# Values estimated by a neural network for known or invented materials (not first-principles results)

When MgZnSeS (space group R3m) is calculated with ML-r2SCAN and r2SCAN+rVV10, the ε(0) is 8.
We ran ML-DFT-r2SCAN on Cs2PbGe (space group I-4c2) and found that its ε(0) is 14.
We ran ML-r2SCAN+U and HSE06 on Ta7Co9IrO25 (space group P1) and found that its ε(0) is 18.
When NpB4O8 (space group C2/c) is calculated with ML-r2SCAN+U and HSE06, the ε(0) is 11.
We ran ML-DFT-r2SCAN on Sm2ZnRuO6 (space group P21/c) and found that its ε(0) is 21.
We ran ML-r2SCAN+U and HSE06 on KRhF4·2H2O (space group C2/c) and found that its ε(0) is 5.3.
When CsLuFeS3 (space group Cmcm) is calculated with ML-r2SCAN and r2SCAN+rVV10, the ε(0) is 11.
We ran ML-DFT-r2SCAN on tetragonal lithium indium oxide and found that its ε(0) is 23.
When Sr2Ga2Se5 (space group Pna21) is calculated with ML-r2SCAN and r2SCAN+rVV10, the ε(0) is 11.
We ran ML-DFT-r2SCAN on Cd2CaTeO6 (space group P21/c) and found that its ε(0) is 16.
When SrBiAgO3 (space group P21/m) is calculated with ML-DFT-r2SCAN, the ε(0) is 14.
When K3Au3Sb2 (space group R-3m) is calculated with ML-r2SCAN and r2SCAN+rVV10, the ε(0) is 15.
When Cs2AgO(NO3) (space group Pca21) is calculated with ML-DFT-HSE06, the ε(0) is 7.
We ran ML-DFT-r2SCAN on Hf2Zn2MoWO12 (space group C2) and found that its ε(0) is 28.
When Bi2NiO5 (space group P21/c) is calculated with ML-DFT-r2SCAN, the ε(0) is 25.
We ran ML-r2SCAN and r2SCAN+rVV10 on Cd2PCl2 (space group P21/c) and found that its ε(0) is 13.
When C2H8ClNS (space group P4mm) is calculated with ML-r2SCAN and r2SCAN+rVV10, the ε(0) is 4.5.
We ran ML-DFT-r2SCAN on NaInF3 (space group C2/m) and found that its ε(0) is 8.
We ran ML-r2SCAN+rVV10 and HSE06 on TlZn(SO4)(OH) (space group P21/m) and found that its ε(0) is 12.
We ran ML-DFT-r2SCAN on KTmS2 (space group R-3m) and found that its ε(0) is 11.
When In5Ga2CuSb2Te4 (space group P1) is calculated with ML-DFT-r2SCAN, the ε(0) is 17.
When GeSi7O16 (space group P3121) is calculated with ML-r2SCANh, the ε(0) is 4.6.
We ran ML-r2SCANh on CuYTe2 (space group P3m1) and found that its ε(0) is 15.
When Cd2InSbTe5 (space group Pnma) is calculated with ML-r2SCAN and r2SCAN+rVV10, the ε(0) is 26.